Q: What does ML-r2SCAN meta-GGA give for La2Ca6Ir [Fm-3m]?
A: The 400–700 nm absorption cross section per volume of a sphere in water in the small-particle limit is 39.0 μm²/μm³.